Learned estimates of DFT results (not first-principles results).

ML-r2SCAN+rVV10 predicts that GaHfRu2 (R-3m) has a heat of formation of -0.59 eV per atom. ML-r2SCAN+rVV10 gives Te2PO3F (Ibam) a heat of formation of -1.60 eV per atom.